Predictions of a model fitted to DFT for possibly hypothetical materials (not calculations):

amorphous Ge24In13As54Te9 by ML-r2SCAN with HSE06's shift (remark: a learned potential made the glass; this method failed a lab check) → estimated Tauc gap 0.53 eV
amorphous AlYPOx (Al:Y:P = 64:24:12) by ML-r2SCAN with HSE06's shift (remark: a learned potential made the glass; this method failed a lab check) → estimated Tauc gap 6.14 eV
amorphous As–Sb–Se (33 at.% As, 29 at.% Sb and 38 at.% Se) by ML-r2SCAN with HSE06's shift (remark: a learned potential made the glass; this method failed a lab check) → estimated Tauc gap 1.03 eV
amorphous AlHfPOx (Al:Hf:P = 70:25:5) by ML-r2SCAN with HSE06's shift (remark: a learned potential made the glass; this method failed a lab check) → estimated Tauc gap 5.96 eV
amorphous TeSiBiOx (Te:Si:Bi = 48:36:16) by ML-r2SCAN with HSE06's shift (remark: a learned potential made the glass; this method failed a lab check) → estimated Tauc gap 3.83 eV
amorphous tungsten boron oxide (B/(W+B) = 0.09) by ML-r2SCAN with HSE06's shift (remark: a learned potential made the glass; this method failed a lab check) → estimated Tauc gap 3.94 eV
amorphous Sn–Si–Se (4 at.% Sn, 7 at.% Si and 89 at.% Se) by ML-r2SCAN with HSE06's shift (remark: a learned potential made the glass; this method failed a lab check) → estimated Tauc gap 1.45 eV
amorphous Ba44Si18Sr20Se18 by ML-r2SCAN with HSE06's shift (remark: a learned potential made the glass; this method failed a lab check) → estimated Tauc gap 1.81 eV
amorphous Sb49S43Se8 by ML-r2SCAN with HSE06's shift (remark: a learned potential made the glass; this method failed a lab check) → estimated Tauc gap 1.12 eV
amorphous LaTaOx (La:Ta = 58:42) by ML-r2SCAN with HSE06's shift (remark: a learned potential made the glass; this method failed a lab check) → estimated Tauc gap 5.13 eV
amorphous Al68La32 oxynitride with 50% N by ML-r2SCAN with HSE06's shift (remark: a learned potential made the glass; this method failed a lab check) → estimated Tauc gap 3.78 eV
amorphous TaGaAlTiOx (Ta:Ga:Al:Ti = 44:27:15:14) by ML-r2SCAN with HSE06's shift (remark: a learned potential made the glass; this method failed a lab check) → estimated Tauc gap 4.51 eV